| crystal | symmetry | functional | sunlight absorbed by an opaque piece [%] |
|---|---|---|---|
| Ca6SrAl | I4/mmm | ML-DFT-r2SCAN | 29.4 |